Properties predicted by machine learning for possibly hypothetical materials (not simulated directly).

an ML model of a learned potential run on Se64As36 glass finished: volumetric mass density = 4.2 g cm⁻³
an ML model of a learned potential run on amorphous Sb25As7Ge8S43Te17 finished: volumetric mass density = 4.3 g cm⁻³